Machine-learning estimates, not calculations

According to ML-estimated r2SCAN+rVV10, Fm-3m TaC(100) on Pnma GeS(100) (remark: this method failed a lab check: work of separation) has an interface separation energy of 0.8 J m⁻². According to ML-estimated r2SCAN+rVV10, a ScAlN$_{2}$(010) [wurtzite (10-10)]/BaPbO$_{3}$(121) junction has an interface separation energy of 2.2 J m⁻². According to ML-estimated r2SCAN+rVV10, a Rb$_{2}$O(111)/Na$_{2}$Se(111) junction has an interface separation energy of 0.7 J m⁻². At the ML-estimated r2SCAN+rVV10 level, P213 RhSi(110) on Pbam Bi2Al4O9(100) (remark: this method failed a lab check: work of separation) shows an interface separation energy of 0.4 J m⁻². At the ML-estimated r2SCAN+rVV10 level, a ScVO$_{4}$(101)/In$_{2}$Si$_{2}$O$_{7}$(010) junction shows an interface separation energy of 1.4 J m⁻². At the ML-estimated r2SCAN+rVV10 level, Fd-3m LaPt2(111) on P-3m1 SrZn2As2(0001) (remark: this method failed a lab check: work of separation) shows an interface separation energy of 2 J m⁻². According to ML-estimated r2SCAN+rVV10, a TbAs(100)/Mo$_{3}$B$_{2}$(201) junction has an interface separation energy of 2.3 J m⁻². According to ML-estimated r2SCAN+rVV10, a ZrW$_{2}$(110)/NbTe$_{2}$(10-1) junction has an interface separation energy of 2.3 J m⁻². At the ML-estimated r2SCAN+rVV10 level, a Ti$_{2}$GaC(0001)/Ba$_{3}$MgNb$_{2}$O$_{9}$(01-11) junction (remark: this method failed a lab check: work of separation) shows an interface separation energy of 2.8 J m⁻². According to ML-estimated r2SCAN+rVV10, a Ru$_{5}$Si$_{3}$(010)/Ti$_{2}$AlC(0001) junction has an interface separation energy of 5.1 J m⁻². At the ML-estimated r2SCAN+rVV10 level, a Re(0001)/BaF$_{2}$(110) (fluorite structure) stack (remark: this method failed a lab check: a work of adhesion's change between two substrates) shows a work of interfacial separation per unit area of 0.4 J m⁻². At the ML-estimated r2SCAN+rVV10 level, Immm K2PtS2(011) on I4/mmm Bi2O2Te(101) shows an interface separation energy of 0.5 J m⁻². At the ML-estimated r2SCAN+rVV10 level, an Al(111)/ThN(100) junction shows an interface separation energy of 1.8 J m⁻². According to ML-estimated r2SCAN+rVV10, a Cu$_{3}$Al(001)/Nb$_{5}$Si$_{3}$(100) junction has an interface separation energy of 3.2 J m⁻². At the ML-estimated r2SCAN+rVV10 level, a NiSb(10-11)/FeP$_{2}$(101) junction (remark: this method failed a lab check: work of separation) shows an interface separation energy of 2.8 J m⁻². According to ML-estimated r2SCAN+rVV10, a Ca(001)/NbN(001) (rock salt structure) stack (remark: this method has passed no lab check, and failed one on pairs that react) has a work of interfacial separation per unit area of 1.4 J m⁻².